Machine-learning estimates, not calculations

Crystal & Symmetry & Case & Method & Result \\
\hline
beta-Ga$_{2}$O$_{3}$ & - & Ta replacing Ga next to a vacant O site & ML-estimated HSE & binding energy (positive if they attract) (Ta_Ga(+2) + v_O(+2) → Ta_Ga–v_O(+4)) -1.37 eV \\
bixbyite In$_{2}$O$_{3}$ & Ia$\bar{3}$ & Be replacing In next to Ti replacing In & surrogate HSE & binding energy (positive if they attract) (between neutral defects) 1.94 eV \\
cubic O$_{3}$Sc$_{2}$ & Ia$\bar{3}$ & S replacing O next to a Na interstitial & estimated HSE & binding energy (positive if they attract) (S_O(0) + Na_i(-1) → S_O–Na_i(-1)) 0.46 eV \\
cubic SZn & - & Al replacing Zn next to C replacing Zn & ML-HSE & binding energy (positive if they attract) (Fermi level at mid-gap) 0.32 eV \\
cubic C & Fd$\bar{3}$m & substitutional In atom next to a substitutional Mg atom & estimated HSE & binding energy (positive if they attract) (In_C(+1) + Mg_C(+1) → In_C–Mg_C(+2)) 6.11 eV \\
monoclinic ordered Hf$_{0.5}$Zr$_{0.5}$O$_{2}$ & Pc & P replacing Zr next to Y replacing Hf, alloy in an ordered configuration & ML-estimated HSE & binding energy (positive if they attract) (Fermi level at the host's own trapped hole's level) 0.31 eV \\
Si & - & vacancy next to a Mn interstitial & ML-estimated HSE & binding energy (positive if they attract) (v_Si(-1) + Mn_i(+1) → v_Si–Mn_i(0)) 2.86 eV \\
AlN & - & B replacing Al next to a C interstitial & ML-estimated HSE & binding energy (positive if they attract) (B_Al(0) + C_i(+2) → B_Al–C_i(+2)) 2.64 eV \\